Crystal; Theory; Remark; Work of separation W_sep [J/m²]
Ag(111)/Mo₂B(101); ML-r²SCAN+rVV10; this method failed a lab check; 2.74
Ti(0001)/MgGa₂O₄(001); ML-r²SCAN+rVV10; this method failed a lab check; 2.60
Ag(111) on B-ended ScB2(0001) (aluminium diboride structure); ML-r²SCAN+rVV10; this method failed a lab check; 2.90
Al(111) on TiC(110) (rock salt structure); ML-r²SCAN+rVV10; this method failed a lab check; 3.90
Sb(0001)/CoSi₂(111); ML-r²SCAN+rVV10; this method failed a lab check; 0.94
CuPd(110)/C49-structured TiSi₂(111); ML-r²SCAN+rVV10; this method failed a lab check; 3.42
Cu₃Au(111)/LiTaO₃(11−20); ML-r²SCAN+rVV10; this method failed a lab check; 0.97
Ni(111)/VB(111); ML-r²SCAN+rVV10; this method failed a lab check; 4.89
RuAl(110) on Ti-ended Ti2SnC(0001) (211 MAX structure); ML-r²SCAN+rVV10; this method failed a lab check; 4.97
Ba(110) on O-ended PdCoO2(0001) (delafossite structure); ML-r²SCAN+rVV10; this method failed a lab check; 3.49
Tl(0001)/ReO₃(110); ML-r²SCAN+rVV10; this method failed a lab check; 0.74
Os(0001) on V2C(111) (ζ-Fe2N structure); ML-r²SCAN+rVV10; this method failed a lab check; 4.48
Ni(001)/HfC(001); ML-r²SCAN+rVV10; this method failed a lab check; 3.36
Ag(001)/TaC(110); ML-r²SCAN+rVV10; this method failed a lab check; 2.54
Mg(0001)/AlN(10−10); ML-r²SCAN+rVV10; this method failed a lab check; 1.52
Pt(111) on Si-ended CoSi(111) (FeSi structure); ML-r²SCAN+rVV10; this method failed a lab check; 3.94